Predictions of a model fitted to DFT for possibly hypothetical materials (not first-principles results).

Crystal & Functional & Remark & Effective work function [eV] \\
\hline
Zr$_{3}$Nb/amorphous SiO$_{2}$ interface & ML-r2SCAN & a learned potential made the glass; this method failed a lab check & 3.68 \\
Lu3Pt on amorphous ZrO2 & ML-r2SCAN & a learned potential made the glass; this method failed a lab check & 3.56 \\
crystalline Hf$_{3}$TiN$_{4}$/amorphous HfO$_{2}$ interface, interfacial oxygen 7 nm⁻² & ML-r2SCAN & a learned potential made the glass; this method failed a lab check & 4.50 \\
crystalline PdW/amorphous HfSiO$_{4}$ interface, interfacial oxygen 2 nm⁻² & ML-r2SCAN & a learned potential made the glass; this method failed a lab check & 4.76 \\
largely disordered Mo3Ca on amorphous Al2O3 & ML-r2SCAN & a learned potential made the glass; this method failed a lab check & 3.43 \\
Hf$_{3}$Y/amorphous Al$_{2}$O$_{3}$ interface & ML-r2SCAN & a learned potential made the glass; this method failed a lab check & 3.48 \\
Cd$_{3}$Ta/amorphous HfO$_{2}$ interface & ML-r2SCAN & a learned potential made the glass; this method failed a lab check & 3.74 \\
crystalline Sc/amorphous Al$_{2}$O$_{3}$ interface & ML-r2SCAN & a learned potential made the glass; this method failed a lab check & 3.35 \\